Calculated results with some random noise added

1. beta-Ga2O3 (C2/m), substitutional Al on the Ga sublattice next to Ca in place of one Ga atom: approximate HSE06 ε(0/-1) above the valence band maximum 0.79 eV
2. monoclinic HfO2 (P21/c), H_i-N_i pair: approximate HSE06 (remark: H_i–N_i can rearrange into a lower defect; N_i can rearrange into a lower defect) binding energy (positive if they attract) (H_i(+1) + N_i(-1) → H_i–N_i(0)) 1.01 eV
3. ZrO2, Al(Zr) diffusing via V(Zr), q = -5, tetragonal: approximate r2SCAN (remark: The guest and the vacancy have formal charges of one sign, so they may repel, and be kept together only by the definition; With this defect the whole of the smaller supercell can distort from the tetragonal structure, and fall in r2SCAN by 0.8 eV; The lowest form's or the saddle's largest moves, in the smaller cell and then in HSE06, add up to over 0.8 Å, so HSE06's value is less sure) diffusion barrier (along [0 0 1]) 2.28 eV
4. zinc-blende GaSb, nearest-neighbour configuration of the Be-on-Ga substitution and a vacancy on the Sb sublattice: approximate HSE06 (remark: v_Sb can rearrange into a lower defect) charge-conserving binding energy for Be_Ga(-1) + v_Sb(+1) + 2 h⁺ → Be_Ga–v_Sb(+2) 0.84 eV
5. bixbyite Y2O3, one H atom in an interstitial position in the first coordination shell of the Si-on-Y substitution: approximate HSE06 binding energy of the complex formed via Si_Y(+1) + H_i(-1) → Si_Y–H_i(0) 0.26 eV
6. zinc-blende GaAs (F-43m), Cu on Ga's site next to interstitial H: approximate HSE06 binding energy (positive if they attract) (Fermi level at the conduction band's bottom) 0.38 eV
7. TiO2, N_O with a neighbouring V_O with charge +1, anatase: approximate r2SCAN (remark: The lowest form's or the saddle's largest moves, in the smaller cell and then in HSE06, add up to over 0.8 Å, so HSE06's value is less sure) activation energy for migration (along [0 1 0]) 1.69 eV
8. bulk 2H-MoS2, single Cl atom replacing S and the Ti-on-Mo substitution side by side: approximate HSE06 binding energy of the neutral pair 2.08 eV
9. zircon-type HfSiO4, Ti_Hf-V_Hf pair: approximate HSE06 binding energy with pair and constituents neutral 0.28 eV
10. ZnO (P63mc), Pt migration by the interstitial mechanism, wurtzite, charge +1, unpaired electrons: 1: approximate HSE06 activation energy for migration (within the (0 0 1) plane) 0.66 eV
11. alpha-quartz SiO2 (P3221), Zr at a Si site beside substitutional S on the O sublattice: approximate HSE06 (remark: some electrons of S_O–Zr_Si(-2) may be the host's own) binding energy (positive if they attract) (S_O(0) + Zr_Si(-1) + e⁻ → S_O–Zr_Si(-2)) 1.35 eV
12. 2H-WS2 (P63/mmc), H interstitial next to an extra, interstitial H atom: approximate HSE06 equilibrium binding energy at mid-gap 1.9 eV
13. wurtzite GaN (P63mc), Al on the Ga site next to a N interstitial: approximate HSE06 binding energy (positive if they attract) (Al_Ga(0) + N_i(+1) → Al_Ga–N_i(+1)) -0.16 eV
14. YOF (R-3m), interstitial N diffusion, rhombohedral, charge -3: approximate HSE06 (remark: In r2SCAN a form with the displaced host atom further from the guest, or the host further rearranged, lies up to 0.5 eV below the lowest compact form; In r2SCAN the search met a form with two or more host atoms on other elements' sites, 1.3 eV under the path's top) migration barrier (within the (0 0 1) plane) 1.98 eV
15. rutile SnO2, Zn on Sn's site next to Zn on Sn's site: approximate HSE06 (remark: the host may rearrange around Zn_Sn–Zn_Sn(+2); the host may rearrange around Zn_Sn–Zn_Sn(0)) transition level above valence band (+2/0) 0.06 eV
16. BN (P63/mmc), migration of interstitial La, hexagonal, charge +3: approximate HSE06 migration barrier (within the (0 0 1) plane) 0.14 eV
17. α-Al2O3, La on Al's site next to interstitial Cu: approximate HSE06 binding energy (attraction positive) for La_Al(0) + Cu_i(+3) → La_Al–Cu_i(+3) 0.25 eV
18. InP, interstitial La atom carrying total charge +3, zinc-blende: approximate HSE06 migration barrier (in all three dimensions) 1.09 eV
19. 3C-SiC (F-43m), B_Si-V_C pair: approximate HSE06 binding energy (attraction positive) for B_Si(-1) + v_C(+2) → B_Si–v_C(+1) 2.31 eV
20. HfZrO4 (Pc), Ta on Hf's site next to interstitial O, an ordered alloy: approximate HSE06 -1/-2 thermodynamic level (from VBM) 4.86 eV
21. rock-salt MgO, Sc at a site normally held by Mg as a nearest neighbour of a single B atom replacing Mg: approximate HSE06 (remark: B_Mg–Sc_Mg(-2) has rearranged away from the named sites; some electrons of B_Mg(-2) may be the host's own) binding energy of the complex formed via B_Mg(-2) + Sc_Mg(0) → B_Mg–Sc_Mg(-2) 1.47 eV
22. diamond-cubic Ge (Fd-3m), one Sb atom in place of a host Ge atom in the first coordination shell of the As_Ge substitutional defect: approximate HSE06 neutral complex dissociation energy -0.16 eV
23. cubic In2O3, missing O atom beside Ti in place of one In atom: approximate HSE06 binding energy, neutral complex from neutral partners 0.28 eV
24. beta-Si3N4, nearest-neighbour configuration of one P atom in place of a host Si atom and the C-on-N substitution: approximate HSE06 pair binding energy (C_N(+1) + P_Si(+1) → C_N–P_Si(+2)) -0.42 eV